* Y5Ga10Ru3Pt2 (I-4m2): ML-r2SCAN shear modulus 58 GPa
* CaHfNi4Pt4 (P4/mmm): ML-r2SCAN shear modulus 75 GPa